Estimated by a model fitted to DFT

According to estimated DFT-HSE06, Sn migration by the interstitial mechanism in GaP (space group F-43m) (zinc-blende, charge +1) has a migration barrier of 1.05 eV.
According to surrogate DFT-r2SCAN, diffusion of the I_{C}-V_{C} complex in SiC (space group F-43m, #216) (3C, neutral charge state) has a migration barrier of 5.02 eV.
According to surrogate DFT-HSE06, In diffusing interstitially in ZrO2 (zirconium oxide) (space group P4_2/nmc, #137) (tetragonal, 1+ charge state) has a migration barrier of 1.61 eV.
According to ML-estimated DFT-HSE06, Ge migration by the vacancy mechanism in ZnSe (space group F-43m) (zinc-blende, on Zn's site, paired with a vacancy of Zn, charge -2) has a migration barrier of 1.65 eV.